Estimates, from a fitted model

# ML-estimated room-temperature thermal conductivity [W/(m K)]; ML-estimated bulk modulus K [GPa]
Ga₅Sr₆Sb₇P₂ is 1.3, 43.8
TbAsI3Br3 is 0.50, 12.7
PbSrNaS₃F (P4/nmm) is 0.9, 36.0
Ga₅B₃O₁₂ is 8, 167
Ga₂SiO₅ is 6.5, 147
Li₁₇Ge₄ is 3.2, 27.8
Na₃NbS₂.₅Se₁.₅ is 0.9, 24.6
Cu₃NbS₃.₇₇Se₀.₂₃ is 3.4, 43.8
Ca2WO5 (C2/m) is 2.4, 103
Li0.08Au0.92 is 120, 155
AgDyH₄ is 2.6, 67
MnSr₃Ge₂O₈ is 2.2, 93
Ti₂NdCsS₆ is 0.60, 36.5
SnSeTe is 1.6, 32.4
C₀.₃Si₀.₇ is 60, 155
Ti₂LaNaS₆ is 0.79, 57